Compound	Symmetry	Method	Remark	ω_max(Γ) [cm⁻¹]
CaMg2Sb2	P-3m1	ML-r2SCAN+rVV10	without LO-TO splitting	256
GdAlNb2O6	Ima2	ML-r²SCAN	without LO-TO splitting	799
Zn6Cr2BiPd3	P4/mmm	ML-r²SCAN	without LO-TO splitting	225
Eu2W3O12	Ia-3d	ML-PBE0	without LO-TO splitting	1024
LiOsWO6	P-1	ML-HSE	without LO-TO splitting	905
Ta5Fe3SiGe3	I-4	ML-r²SCAN	without LO-TO splitting	381
Ba2MnTe2F2	P-4m2	ML-r²SCAN	without LO-TO splitting	259
Hf4O5N2	I4cm	ML-r²SCAN	without LO-TO splitting	806
Ca4Ga6O13	I-43m	ML-r²SCAN	without LO-TO splitting	758
Dy2OSe2	Pnma	ML-r²SCAN	without LO-TO splitting	540
Cs2BeTe2	Ibam	ML-r²SCAN	without LO-TO splitting	445
Na20Co3Mo2F37	P21	ML-r2SCAN+U	without LO-TO splitting	554
CrSnTaO6	P42nm	ML-r2SCAN+U	without LO-TO splitting	836
Mg6HfO8	Fm-3m	ML-r²SCAN	without LO-TO splitting	671
V3Al2C	P4132	ML-r²SCAN	without LO-TO splitting	694
MgH2Se2O8	P21/c	ML-r²SCAN	without LO-TO splitting	3346
Li2CaHgSb2	I-43d	ML-r²SCAN	without LO-TO splitting	304
MoO2F2	Cc	ML-r2SCAN+rVV10	without LO-TO splitting	1039
RuGaTaO6	P42nm	ML-r²SCAN	without LO-TO splitting	829
Y2Ti2Sb2P5O23	Cmcm	ML-r²SCAN	without LO-TO splitting	1205
Ca3WO6	P21/c	ML-r2SCANh	without LO-TO splitting	823
DyEr6S8	Fm-3m	ML-r²SCAN	without LO-TO splitting	325
As3N5	C2/c	ML-r²SCAN	without LO-TO splitting	1353
Ti3Te2O12	Pbcn	ML-r2SCANh	without LO-TO splitting	927